Estimates, from a fitted model

Columns: ML-estimated dielectric constant; ML-estimated high-frequency relative permittivity; ML-estimated bulk modulus K [GPa]; ML-estimated mean atomic volume [Å³ per atom]; ML-estimated thermal conductivity λ [W/(m K)]
PbTi0.89Sn0.11O3: 133 5.8 78 12.89 1.95
SrHf0.3Ti0.7O3 (space group Pm-3m): 158 4.90 162 12.42 5.9
Ca2Si3O8: 8.3 2.93 165 10.51 5.6
Ba2YbCe0.018Nb0.9V0.1O6.036: 33.9 4.30 135 14.71 2.82
Ce4Si2Se3O7: 14.1 4.52 106 16.81 2.67
BaAs2PbO6: 13.4 3.74 48.3 16.44 1.30
Ca2NiSi2S7: 10.9 5.1 52 21.1 1.69
Na17Pr2Er3O16: 11.3 2.98 69 14.66 2.18
Ho3BMoSe9: 15.5 7.9 49.2 23.4 0.93
AgPdBr3O9: 7.1 4.21 25.6 15.37 1.36
CaGeSnO5: 14.6 3.40 112 12.71 4.29
Er(RhS2)3: 19.3 14.0 125 16.94 3.13
CeCu3IrO6 (space group R-3c): 13.8 7.6 139 11.88 2.68
GePbSeO6: 22.8 4.31 113 12.93 2.84
NaTm(WO4)2: 12.4 4.06 115 12.31 2.72
LaCa2TaCo2S8: 23.2 8.8 71 20.2 0.99
ScCoO3: 16.4 6.1 215 9.44 7.3
Au2Se: 7.3 7.3 51 23.3 2.99
Co7Sb10Br8O18: 10.4 4.48 29.3 18.90 1.40
FeCoO2: 13.4 5.2 164 10.51 7.6
P0.6O0.4 (space group Cmce): 7.1 4.91 17.5 17.98 8.7
FeP2HO7: 8.3 3.04 54 11.49 4.23
Hf2MgO7Sr2: 21.4 3.74 152 13.14 2.75
K2PtF4: 5.4 2.18 28.0 17.66 1.37